Surrogate-model predictions

## rhombohedral Ni3C(10-14) grown on CsCl-type SmRh(110)
estimated r2SCAN+rVV10 results
interfacial work of separation: 3.4 J/m2

## hexagonal Zn(0001) grown on cubic YbHg(100)
estimated r2SCAN+rVV10 results
interfacial work of separation: 2 J/m2

## tetragonal AuI(001) grown on 6H SiC(10-10)
estimated r2SCAN+rVV10 results
interfacial work of separation: 0.8 J/m2

## hexagonal Nb2GaC(0001) grown on tetragonal TiGa3(101)
estimated r2SCAN+rVV10 results
interfacial work of separation: 3.7 J/m2

## Cd(0001)/Cu2O(111)
estimated r2SCAN+rVV10 results
remark: this method failed a lab check: a work of adhesion's change between two substrates
interfacial work of separation: 1.2 J/m2

## cubic Ca(111) grown on cubic AlAs(110)
estimated r2SCAN+rVV10 results
remark: this method failed a lab check: work of separation
interfacial work of separation: 1.5 J/m2

## orthorhombic PdSi(101) grown on orthorhombic SrCO3(100)
estimated r2SCAN+rVV10 results
remark: this method failed a lab check: work of separation
interfacial work of separation: 0.7 J/m2

## P21212 Pd7Se4(110) on C2/c LaNbO4(110)
estimated r2SCAN+rVV10 results
remark: this method failed a lab check: work of separation
interfacial work of separation: 1.2 J/m2

## hexagonal SrCuAs(10-10) grown on cubic InAs(100)
estimated r2SCAN+rVV10 results
interfacial work of separation: 1.2 J/m2

## D03 LaMg3(111) grown on bcc Na(111)
estimated r2SCAN+rVV10 results
interfacial work of separation: 0.8 J/m2

## rhombohedral Ga2O3(10-11) grown on cubic LaP(100)
estimated r2SCAN+rVV10 results
interfacial work of separation: 1.4 J/m2

## TiO2(100) [P42/mnm] grown on cubic GaAs(100)
estimated r2SCAN+rVV10 results
interfacial work of separation: 0.5 J/m2

## rhombohedral Sr2NBr(10-14) grown on tetragonal InGaP2(112) [zincblende (110)]
estimated r2SCAN+rVV10 results
interfacial work of separation: 0.8 J/m2

## orthorhombic CaH2(100) grown on tetragonal HgCdTe2(100) [zincblende (110)]
estimated r2SCAN+rVV10 results
interfacial work of separation: 0.7 J/m2

## P63/mmc Nb2GaC(0001) on Cmcm CaSO4(001)
estimated r2SCAN+rVV10 results
remark: this method failed a lab check: work of separation
interfacial work of separation: 0.9 J/m2

## Pt(001)/ReO3(110)
estimated r2SCAN+rVV10 results
remark: this method has passed no lab check, and failed one on pairs that react
interfacial work of separation: 0.8 J/m2

## D03 LaMg3(111) grown on tetragonal Na2HgO2(110)
estimated r2SCAN+rVV10 results
remark: this method failed a lab check: work of separation
interfacial work of separation: 2.6 J/m2

## hexagonal V2AlC(0001) grown on δ-Ni2Si(101)
estimated r2SCAN+rVV10 results
interfacial work of separation: 4.9 J/m2

## tetragonal TaO2(110) grown on ferroelectric orthorhombic HfO2(100)
estimated r2SCAN+rVV10 results
remark: this method failed a lab check: work of separation
interfacial work of separation: 1.9 J/m2

## P63/mmc Ti3SiC2(0001) on Fm-3m HfO2(111)
estimated r2SCAN+rVV10 results
remark: this method failed a lab check: work of separation
interfacial work of separation: 2.4 J/m2

## hexagonal Pt2Si3(0001) grown on orthorhombic NiSi(001)
estimated r2SCAN+rVV10 results
interfacial work of separation: 2.5 J/m2

## CoAl(110)/CdF2(111)
estimated r2SCAN+rVV10 results
remark: this method failed a lab check: a work of adhesion's change between two substrates
interfacial work of separation: 1.1 J/m2

## orthorhombic ThS2(100) grown on cubic BaO(100)
estimated r2SCAN+rVV10 results
interfacial work of separation: 0.4 J/m2

## Pnma Co2Si(101) on Fd-3m Si(110)
estimated r2SCAN+rVV10 results
remark: this method failed a lab check: work of separation
interfacial work of separation: 3.9 J/m2

## Pm-3m LaCd(100) on R-3m Ba3P2O8(0001)
estimated r2SCAN+rVV10 results
remark: this method failed a lab check: work of separation
interfacial work of separation: 0.5 J/m2

## antifluorite Ir2P(111) grown on rhombohedral PdCoO2(01-12)
estimated r2SCAN+rVV10 results
interfacial work of separation: 2.2 J/m2

## bcc Cs(111) grown on fcc Al(111)
estimated r2SCAN+rVV10 results
interfacial work of separation: 0.6 J/m2

## cubic ScB12(111) grown on cubic LaRu2(111)
estimated r2SCAN+rVV10 results
interfacial work of separation: 4.6 J/m2

## trigonal Ti3O(0001) grown on tetragonal HgI2(001)
estimated r2SCAN+rVV10 results
remark: this method failed a lab check: work of separation
interfacial work of separation: 2.5 J/m2

## R-3m RbSmS2(0001) on I4/mmm Th2N2Te(101)
estimated r2SCAN+rVV10 results
interfacial work of separation: 0.8 J/m2

## Fm-3m Ag(100) on Pm-3m ScRh3(100)
estimated r2SCAN+rVV10 results
interfacial work of separation: 3 J/m2

## Fm-3m KI(110) on P3121 GeO2(10-11)
estimated r2SCAN+rVV10 results
interfacial work of separation: 0.6 J/m2